Output of a DFT surrogate (not simulated directly):

| crystal | space group | functional | remark | result |
|---|---|---|---|---|
| Pd6PtSi | #148 | ML-DFT (r2SCAN) | - | estimated band gap 0.00 eV |
| AlAs0.5Sb0.5/MgS0.3125Te0.6875 on CdTe(001) | - | ML-HSE06 with spin–orbit coupling | this method failed a lab check | conduction band discontinuity ΔEc (positive if higher in MgS0.3125Te0.6875) 0.52 eV |
| Ru (0001)/LiYF4 (112) (scheelite type) | - | ML-r2SCAN+rVV10 with HSE06 band edges | - | Ec − EF at the interface 4.23 eV |
| amorphous CaWHfNi alloy (atomic ratio Ca:W:Hf:Ni = 50:39:6:5) | - | ML-DFT (r2SCAN) | a learned potential made the glass | formation energy relative to the pure elements 0.36 eV per atom |
| YFe2In | Pmma | ML-DFT (PBEsol) | - | ρ(300 K) 44.8 uOhm cm |
| Nb2Fe | Cmmm | ML-DFT (r2SCAN) | - | estimated band gap 0.00 eV |
| Fe2As2O7 | P-1 | ML-hybrid DFT (HSE06) | - | high-frequency dielectric constant ε∞ 3.41 |
| film of VSi2 on β-Ga2O3 (100) | - | ML-DFT (r2SCAN) | - | interfacial energy γ 0.93 J m-2 |